Estimated by a model fitted to DFT

| compound | functional | remark | work per unit area to separate the interface into two free surfaces [J m-2] |
|---|---|---|---|
| Fm-3m GeTe(111) with a P63/mmc Ru(10-11) overlayer | estimated r2SCAN+rVV10 | this method failed a lab check: work of separation | 2.78 |
| P63/mmc Pt2Si3(0001) with a P-3m1 PtSe2(0001) overlayer | estimated r2SCAN+rVV10 | - | 1.31 |
| Pm-3m YPd3(110) on P-3m1 La2O2S(01-11) | estimated r2SCAN+rVV10 | this method failed a lab check: work of separation | 1.38 |
| R-3 Ba2BiSbO6(0001) with a R-3m Ti5Al2C3(0001) overlayer | estimated r2SCAN+rVV10 | this method failed a lab check: work of separation | 4.22 |
| Cmm2 V2MoO8(010) with a Fdd2 Y3Ge5(010) overlayer | estimated r2SCAN+rVV10 | this method failed a lab check: work of separation | 2.23 |
| Fm-3m Pd(100) on F-43m BAs(100) | estimated r2SCAN+rVV10 | this method failed a lab check: work of separation | 3.6 |
| Fddd TiSi2(111) on Fm-3m Co2MnGa(110) | estimated r2SCAN+rVV10 | - | 3.41 |
| F-43m BeSe(100) with a Pnma NiGe(001) overlayer | estimated r2SCAN+rVV10 | this method failed a lab check: work of separation | 1.17 |